Crystal, Method, Unrelaxed work of separation [J/m²]
single-layer PdS2 in contact with Rh(111), ML-r2SCAN+rVV10, 2.1
single-layer GaSe in contact with VS2, ML-r2SCAN+rVV10, 0.3
single-layer PtTe2 in contact with CoSi2(110), ML-r2SCAN+rVV10, 1.2
single-layer ZrS3 in contact with 1T-TaSe2, ML-r2SCAN+rVV10, 0.3
single-layer ZrSe2 in contact with Ir(111), ML-r2SCAN+rVV10, 1.4
single-layer HfSe2 in contact with In(001), ML-r2SCAN+rVV10, 0.4
single-layer PtTe2 in contact with NbC(100), ML-r2SCAN+rVV10, 0.9
monolayer SnO on PtTe, ML-r2SCAN+rVV10, 0.3
single-layer SnSe in contact with RhTe2, ML-r2SCAN+rVV10, 0.4
single-layer GaS in contact with Rh(111), ML-r2SCAN+rVV10, 1.2
single-layer BiOBr in contact with Au(100), ML-r2SCAN+rVV10, 0.4
single-layer PdS2 in contact with graphite, ML-r2SCAN+rVV10, 0.3
single-layer PtTe2 in contact with As(0001), ML-r2SCAN+rVV10, 0.3
single-layer BiOI in contact with Hf(10-10), ML-r2SCAN+rVV10, 1.1
single-layer SnS2 in contact with HfSiS, ML-r2SCAN+rVV10, 0.2
single-layer ZrNCl in contact with RhTe2, ML-r2SCAN+rVV10, 0.2
single-layer WSSe (Se side down) in contact with NiAl(110), ML-r2SCAN+rVV10, 0.5
monolayer WS2 on CoSi2(111), ML-r2SCAN+rVV10, 0.4
single-layer MoS2 in contact with Ru(0001), ML-r2SCAN+rVV10, 1.7
single-layer phosphorene in contact with Bi(0001), ML-r2SCAN+rVV10, 0.4
single-layer MoSSe (S side down) in contact with Au(111), ML-r2SCAN+rVV10, 0.6
single-layer ZrSe2 in contact with RhTe2, ML-r2SCAN+rVV10, 0.3
single-layer ZrS3 in contact with NbSe2, ML-r2SCAN+rVV10, 0.3
single-layer GeSe in contact with Pd(100), ML-r2SCAN+rVV10, 2.9